# Learned estimates of DFT results for possibly hypothetical materials

We ran ML-r²SCAN+rVV10 on melt-quenched amorphous CaO–ZrO2–Na2O (59.4 mol% CaO, 36.5 mol% ZrO2, 4.2 mol% Na2O) (remark: a learned potential made the glass) and found that its material density is 3.84 g/cc.
When amorphous Al59C41 oxide is calculated with ML-r²SCAN+rVV10 (remark: a learned potential made the glass), the material density is 2.94 g/cc.
When the (221) surface of Ti3Y2 (P4/mbm) is calculated with ML-PBEsol, the E_vac − EF is 3.31 eV.
When InGaAs (In content 87.5%)/Al0.625Ga0.375As0.0625Sb0.9375, coherently strained to (001)-oriented GaSb is calculated with ML-HSE06 with spin–orbit coupling (remark: this method failed a lab check), the CBO (second layer relative to the first layer) is 1.37 eV.
We ran ML-r²SCAN on a learned potential's paths on N migration by the vacancy mechanism in BiZr2N2 (I4/mmm) (path: the easiest) and found that its migration energy is 1.58 eV.
We ran ML-r²SCAN with HSE06's shift on melt-quenched amorphous La0.49Hf0.3Y0.21O0.82N0.55 (remark: a learned potential made the glass; this method failed a lab check) and found that its predicted Eg (Tauc) is 3.15 eV.
We ran ML-r²SCAN+rVV10 on I-4 Ni3P(110) on Fm-3m RbCl(100) (remark: this method failed a lab check) and found that its work of separation W_sep is 0.43 J/m2.
When P-3m1 Tm2O2S(0001) on I-43m Ca4Al6O13(100) is calculated with ML-r²SCAN+rVV10 with HSE06 band edges (remark: 4f levels left out), the VBO (film relative to the substrate) is 1.64 eV.